Learned estimates of DFT results for known or invented materials (not simulated directly)

Calculations on CoCrF6Tl (No. 8) with ML-r2SCAN+U and HSE06 yield a reflectance below the gap of 0.055.
With ML-r2SCAN, we obtain for O4SnTi (No. 13) a reflectance below the gap of 0.15.
Calculations on ordered Na0.625Li0.375Br (No. 166) with ML-HSE06 yield a reflectance below the gap of 0.07.
Calculations on HfO9Pb3Ti2 (No. 25) with ML-HSE06 yield a reflectance below the gap of 0.16.